Machine-learning estimates, not calculations

estimated r²SCAN+rVV10 predicts that β-Mg2Si(110) on a cubic zinc selenide (110) substrate has an ideal work of separation of 0.73 J/m^2.
estimated r²SCAN+rVV10 gives trigonal dititanium oxide (10-10) on a monoclinic Ti8Se3(001) substrate an ideal work of separation of 3.53 J/m^2.
estimated r²SCAN+rVV10 gives orthorhombic AuSn4(001) on a cubic Mo3Ga(100) substrate an ideal work of separation of 2.96 J/m^2.
estimated r²SCAN+rVV10 gives cubic ScPdSb(100) on a cubic cesium bromide (110) substrate an ideal work of separation of 0.56 J/m^2.